RbGaF6 [R-3]
functional: ML-r2SCAN+U shifted to the HSE06 gap
refractive index at 589 nm (across c): 1.47

BaMg2S3O12 [#176]
functional: ML-r2SCAN shifted to the HSE06 gap
refractive index at 589 nm (across c): 1.60

Bi4Te3S3 [P63/mmc]
functional: ML-r2SCAN shifted to the HSE06 gap+SOC
refractive index at 589 nm (across c): 5.06

MnZnSe2 [#122]
functional: ML-r2SCAN shifted to the HSE06 gap
refractive index at 589 nm (across c): 2.57

AgBSe2 [#122]
functional: ML-r2SCAN shifted to the HSE06 gap
refractive index at 589 nm (across c): 3.05

Sr3MgTiGe2Bi2O13 [#156]
functional: ML-r2SCAN shifted to the HSE06 gap
refractive index at 589 nm (across c): 2.15

rubidium bromate [#160]
functional: ML-r2SCAN shifted to the HSE06 gap
refractive index at 589 nm (across c): 1.79

AgRb2F5 [#123]
functional: ML-r2SCAN shifted to the HSE06 gap
refractive index at 589 nm (across c): 1.69

SrTl2C2O6F2 [#166]
functional: ML-r2SCAN shifted to the HSE06 gap+SOC
refractive index at 589 nm (across c): 1.91

TiIn5Y3O14 [#150]
functional: ML-r2SCAN shifted to the HSE06 gap
refractive index at 589 nm (across c): 2.04

MnBaTeO6 [#163]
functional: ML-r2SCAN shifted to the HSE06 gap
refractive index at 589 nm (across c): 2.05

AlSiSe3 [#162]
functional: ML-r2SCAN+rVV10 shifted to the HSE06 gap
refractive index at 589 nm (across c): 3.06